The numbers that follow are not calculations or measurements: all are machine-learned estimates of what the specified method would give. Some random noise has been added.

Note that the ML-estimated HSE06 binding energy of the added interstitial for chlorine at an interstitial site trapped by the MgV complex in Ge (remark: all defects neutral) is about 2.4 eV.
For the capture energy (drop in energy on adding one neutral interstitial to the neutral cluster) of one chromium atom in an interstitial position held at the vacancy-dopant cluster Sb2V in diamond cubic silicon, ML-estimated HSE06 yields about 3.1 eV.
Density functional theory with ML-estimated HSE06 puts the total binding energy (fully separated minus clustered, neutral charge states throughout) for a vacancy with two Sb and two N on neighbouring lattice sites in diamond cubic silicon at 8.3 eV.
The ML-estimated HSE06 functional places the binding energy Eb (> 0 is attractive) for neutral pair from neutral constituents for Mo on Si's site next to interstitial Fe in diamond cubic Si (Fd-3m) at 1.9 eV.
We consider Bi on Si's site next to Sr on Ge's site in zinc-blende SiGe (F-43m, an ordered alloy), for which the ML-estimated HSE06 binding energy (positive if they attract) (between neutral defects) is about 1.8 eV.
